Machine-learning estimates, not calculations

crystal	space group	system	theory	migration barrier [eV]
polar orthorhombic HfO2	-	interstitial silicon diffusion, doubly positive	estimated r2SCAN meta-GGA	1.81
tetragonal SrTiO3	-	interstitial scandium diffusion, triply positive	ML-estimated HSE06 hybrid DFT	1.57
TiO2	P42/mnm	Te migration by the vacancy mechanism, rutile, on O's site, paired with a vacancy of O, charge +2	ML-estimated HSE06 hybrid DFT	2.14
GeO2	P3121	Mn migration by the interstitial mechanism, α-quartz, charge +1	estimated r2SCAN meta-GGA	0.32
BN	P63/mmc	Br migration by the vacancy mechanism, hexagonal, on N's site, paired with a vacancy of N, charge +3	estimated r2SCAN meta-GGA	5.32
In2O3	Ia-3	Zn migration by the interstitial mechanism, bixbyite, charge 0	estimated HSE06 hybrid DFT	0.77
β-Si3N4	-	interstitial gallium diffusion, singly negative	ML-predicted r2SCAN meta-GGA	0.19
ordered crystalline InGaZnO4	-	interstitial selenium diffusion, net charge +6	surrogate r2SCAN meta-GGA	2.34
ordered zinc-blende In0.5Ga0.5As	-	interstitial zinc diffusion, net charge 0	ML-predicted HSE06 hybrid DFT	0.54
β-Ga2O3	-	Vac_Ga-mediated La_Ga diffusion, triply negative	ML-r2SCAN meta-GGA	2.45
zinc-blende AlAs	-	Vac_As-mediated Se_As diffusion, doubly negative	ML-r2SCAN meta-GGA	2.94
zinc-blende ZnSe	-	Vac_Zn-mediated Be_Zn diffusion, doubly negative	ML-r2SCAN meta-GGA	1.46
Cu2O	Pn-3m	Pt migration by the interstitial mechanism, cuprite, charge +1	ML-r2SCAN meta-GGA	0.53
bixbyite Y2O3	-	interstitial chlorine diffusion, singly negative	surrogate r2SCAN meta-GGA	1.58
WS2	P63/mmc	Pd migration by the interstitial mechanism, bulk 2H, charge 0	ML-predicted r2SCAN meta-GGA	0.96
GaP	F-43m	Si migration by the interstitial mechanism, zinc-blende, charge +2	ML-estimated HSE06 hybrid DFT	1.25
YF3	Pnma	Sb migration by the interstitial mechanism, orthorhombic, charge +1	ML-estimated r2SCAN meta-GGA	0.95
YOF	R-3m	S migration by the interstitial mechanism, rhombohedral, charge -2	estimated HSE06 hybrid DFT	1.76
Si2N2O	Cmc21	Lu migration by the interstitial mechanism, orthorhombic, charge +3	ML-r2SCAN meta-GGA	1.4
bcc Nb	-	Vac_Nb-mediated Sn_Nb diffusion	ML-estimated r2SCAN meta-GGA	1.07
3C-SiC	-	interstitial scandium diffusion, singly positive	ML-predicted HSE06 hybrid DFT	2.12
tetragonal ZrO2	-	interstitial manganese diffusion, doubly positive	estimated r2SCAN meta-GGA	2.17
SiO2	P3221	Se migration by the vacancy mechanism, α-quartz, on O's site, paired with a vacancy of O, charge 0	ML-r2SCAN meta-GGA	4.46
CdTe	F-43m	S migration by the interstitial mechanism, zinc-blende, charge 0	ML-predicted HSE06 hybrid DFT	0.65
diamond-cubic C	-	interstitial magnesium diffusion, net charge 0	ML-r2SCAN meta-GGA	2.36
θ-Al2O3	-	Vac_Al-mediated Fe_Al diffusion, singly negative	estimated r2SCAN meta-GGA	2.97
diamond-cubic Ge	-	interstitial phosphorus diffusion, singly positive	surrogate r2SCAN meta-GGA	0.47
Ag	Fm-3m	Nb migration by the vacancy mechanism, fcc, on Ag's site, paired with a vacancy of Ag	ML-r2SCAN meta-GGA	0.61
rhombohedral LiTaO3	-	interstitial selenium diffusion, doubly negative	ML-predicted r2SCAN meta-GGA	1.27
zinc-blende GaAs	-	interstitial tantalum diffusion, net charge +5	ML-r2SCAN meta-GGA	2.6
bixbyite Sc2O3	-	interstitial germanium diffusion, net charge +4	ML-estimated HSE06 hybrid DFT	2.12
fluorite-type CoSi2	-	Vac_Si-mediated Pt_Si diffusion	estimated r2SCAN meta-GGA	2.05